Values estimated by a neural network for possibly hypothetical materials:

At the ML-r²SCAN+rVV10 with HSE06 band edges level, monolayer HfS2 on RhTe2 (remark: this method failed a lab check) shows a barrier height Φ_Bn of 0.3 eV.
At the ML-r²SCAN+rVV10 with HSE06 band edges level, monolayer WSi2N4 on PdBi2 (remark: this method failed a lab check) shows a barrier height Φ_Bn of 0.7 eV.
At the ML-r²SCAN+rVV10 with HSE06 band edges level, nickel (110)/ML molybdenum disulfide (remark: this method failed a lab check) shows a barrier height Φ_Bn of 0.8 eV.
According to ML-r²SCAN+rVV10 with HSE06 band edges, lead (110)/ML hafnium disulfide (remark: this method failed a lab check) has a barrier height Φ_Bn of 0.2 eV.
At the ML-r²SCAN+rVV10 with HSE06 band edges level, platinum ditelluride/ML h-BN (remark: this method failed a lab check) shows a barrier height Φ_Bn of 3.2 eV.
According to ML-r²SCAN+rVV10 with HSE06 band edges, monolayer BiOCl on NiAl(110) (remark: this method failed a lab check) has a barrier height Φ_Bn of 0.0 eV.
According to ML-r²SCAN+rVV10 with HSE06 band edges, cobalt (0001)/ML h-BN (remark: this method failed a lab check) has a barrier height Φ_Bn of 2.1 eV.
At the ML-r²SCAN+rVV10 with HSE06 band edges level, titanium (0001)/ML tin disulfide (remark: this method failed a lab check) shows a barrier height Φ_Bn of 1.1 eV.
At the ML-r²SCAN+rVV10 with HSE06 band edges level, Cu3Au (111)/ML gallium selenide (remark: this method failed a lab check) shows a barrier height Φ_Bn of 0.8 eV.
At the ML-r²SCAN+rVV10 with HSE06 band edges level, zirconium silicon sulfide/ML molybdenum diselenide (remark: this method failed a lab check) shows a barrier height Φ_Bn of 1.1 eV.
According to ML-r²SCAN+rVV10 with HSE06 band edges, titanium carbide (100)/ML MoSi2N4 (remark: this method failed a lab check) has a barrier height Φ_Bn of 0.8 eV.
According to ML-r²SCAN+rVV10 with HSE06 band edges, monolayer GaTe on Rh(110) (remark: this method failed a lab check) has a barrier height Φ_Bn of 0.9 eV.
According to ML-r²SCAN+rVV10 with HSE06 band edges, monolayer GaTe on V(110) (remark: this method failed a lab check) has a barrier height Φ_Bn of 0.6 eV.
At the ML-r²SCAN+rVV10 with HSE06 band edges level, Cu3Au (111)/ML bismuth oxyiodide (remark: this method failed a lab check) shows a barrier height Φ_Bn of -0.5 eV.
At the ML-r²SCAN+rVV10 with HSE06 band edges level, cadmium (10-10)/ML platinum disulfide (remark: this method failed a lab check) shows a barrier height Φ_Bn of 0.7 eV.
At the ML-r²SCAN+rVV10 with HSE06 band edges level, palladium ditelluride/ML germanium monosulfide (remark: this method failed a lab check) shows a barrier height Φ_Bn of 1.4 eV.
According to ML-r²SCAN+rVV10 with HSE06 band edges, AuIn2 (111)/ML titanium trisulfide (remark: this method failed a lab check) has a barrier height Φ_Bn of 0.2 eV.
According to ML-r²SCAN+rVV10 with HSE06 band edges, AuIn2 (111)/ML bismuth selenide (remark: this method failed a lab check) has a barrier height Φ_Bn of -0.9 eV.
At the ML-r²SCAN+rVV10 with HSE06 band edges level, zinc (0001)/ML zirconium nitride chloride (remark: this method failed a lab check) shows a barrier height Φ_Bn of 0.2 eV.
According to ML-r²SCAN+rVV10 with HSE06 band edges, monolayer HfSe2 on NbN(100) (remark: this method failed a lab check) has a barrier height Φ_Bn of 0.2 eV.
According to ML-r²SCAN+rVV10 with HSE06 band edges, iridium (100)/ML hafnium diselenide (remark: this method failed a lab check) has a barrier height Φ_Bn of 0.5 eV.
At the ML-r²SCAN+rVV10 with HSE06 band edges level, silver (111)/ML tungsten disulfide (remark: this method failed a lab check) shows a barrier height Φ_Bn of 0.4 eV.
At the ML-r²SCAN+rVV10 with HSE06 band edges level, arsenic (0001)/ML antimony telluride (remark: this method failed a lab check) shows a barrier height Φ_Bn of -0.1 eV.
According to ML-r²SCAN+rVV10 with HSE06 band edges, cobalt disilicide (111)/ML germanium selenide (remark: this method failed a lab check) has a barrier height Φ_Bn of 1.2 eV.